Task: estimate the ML-r2SCAN+rVV10 with HSE06 band edges result for a Pt(111)/V$_{2}$O$_{5}$(001) stack.
Answer: Schottky barrier Φ$_{n}$ 0.5 eV